At the ML-r2SCAN+rVV10 level, SrAl2As2 (space group R-3m) shows a valence-band hole effective mass of 0.218 m0.
According to ML-r2SCAN+U, FeAl2SeO8 (space group Cmmm) has a valence-band hole effective mass of 1.66 m0.
At the ML-r2SCAN+U level, MgMn3CrO8 (space group C2/m) shows a valence-band hole effective mass of 2.49 m0.
At the ML-r2SCAN+rVV10 level, Na2ZrAg2MoS8 (space group C222) shows a valence-band hole effective mass of 1.40 m0.
At the ML-r2SCAN+rVV10 level, As4O5 (space group P2_1/m) shows a valence-band hole effective mass of 2.05 m0.
At the ML-r2SCAN+rVV10 level, Cs3Cd2GeBr9 (space group P-3m1) shows a valence-band hole effective mass of 0.64 m0.
According to ML-r2SCAN+U, TiMn4P6PbO23 (space group P-1) has a valence-band hole effective mass of 7.8 m0.
According to ML-r2SCAN, averaged at 300 K, over all directions, CdNi4O5 (space group I-4m2) has a direction-averaged hole mass of 1.98 m0.
According to ML-DFT-r2SCAN, Cs2NaSbF6 (space group Fm-3m) has a valence-band hole effective mass of 5.6 m0.
According to ML-r2SCAN+rVV10, K2PbBr3F (space group Immm) has a valence-band hole effective mass of 0.42 m0.
At the ML-r2SCAN+rVV10 level, Li8H7NO6 (space group P2_1/m) shows a valence-band hole effective mass of 9.2 m0.
According to ML-r2SCAN+rVV10, SrAl5Te4As6P (space group Pmn2_1) has a valence-band hole effective mass of 0.79 m0.
At the ML-r2SCAN+rVV10 level, N24H28O11W2 (space group C2) shows a valence-band hole effective mass of 17.8 m0.
At the ML-r2SCAN+rVV10 level, LaTmSe3 (space group Cmcm) shows a valence-band hole effective mass of 0.59 m0.
According to ML-DFT-r2SCAN, LuHo3S6 (space group P2_1/m) has a valence-band hole effective mass of 0.73 m0.
According to ML-DFT-r2SCAN, K3BaTi2AsPt2S15 (space group P-1) has a valence-band hole effective mass of 4.1 m0.
According to ML-r2SCAN+rVV10, PbSeO3 (space group R3m) has a valence-band hole effective mass of 1.47 m0.
At the ML-r2SCAN+rVV10 level, NaNpH2Cl8 (space group P-1) shows a valence-band hole effective mass of 15.8 m0.
At the ML-DFT-r2SCAN level, Rh2Zn2O5 (space group Pbam) shows a valence-band hole effective mass of 2.99 m0.
At the ML-r2SCAN+rVV10 level, BaSbSe2F (space group Pmn2_1) shows a valence-band hole effective mass of 0.58 m0.
According to ML-r2SCAN+U, KU2(PO4)3 (space group R-3c) has a valence-band hole effective mass of 22.6 m0.
At the ML-r2SCAN+rVV10 level, Cs2ZnBr3F (space group P21/m) shows a valence-band hole effective mass of 2.45 m0.
According to ML-r2SCAN+rVV10, MgSc4S7 (space group Cm) has a valence-band hole effective mass of 0.75 m0.
According to ML-DFT-r2SCAN, SrAg6F8 (space group R-3) has a valence-band hole effective mass of 17.0 m0.
At the ML-DFT-r2SCAN level, KAg(NO3)2 (space group C2/m) shows a valence-band hole effective mass of 8.1 m0.
According to ML-r2SCAN+rVV10, CaAg2PbS4 (space group I222) has a valence-band hole effective mass of 0.48 m0.
At the ML-DFT-r2SCAN level, BiGa(BO3)2 (space group C2) shows a valence-band hole effective mass of 2.92 m0.
At the ML-r2SCAN+rVV10 level, antarcticite (CaCl2·6H2O) shows a valence-band hole effective mass of 3.3 m0.
According to ML-r2SCAN+rVV10, LiUO2(PO4)·4H2O (space group P4/n) has a valence-band hole effective mass of 14.0 m0.
According to ML-r2SCAN+rVV10, TlGa5Si2Te8Se3 (space group I-4m2) has a valence-band hole effective mass of 0.87 m0.
At the ML-r2SCAN+U level, Cu2MgF6 (space group C2/c) shows a valence-band hole effective mass of 18.8 m0.
According to ML-r2SCAN+rVV10, disodium diselenide (space group P6_3/mmc) has a valence-band hole effective mass of 1.40 m0.